Estimates for ideal, clean interfaces

film of rhombohedral Bi₄Te₃(101̄4) on cubic C(111)
functional: surrogate r²SCAN+rVV10
work of separation W_sep: 2.22 J/m²

film of orthorhombic ZrSi(001) on cubic Sc₃InN(110)
functional: surrogate r²SCAN+rVV10
work of separation W_sep: 2.09 J/m²

film of cubic PbS(110) on cubic MgAl₂O₄(110)
functional: surrogate r²SCAN+rVV10
work of separation W_sep: 0.87 J/m²

film of tetragonal Ba₃In₂O₆(001) on rhombohedral AgInO₂(011̄2)
functional: surrogate r²SCAN+rVV10
work of separation W_sep: 0.88 J/m²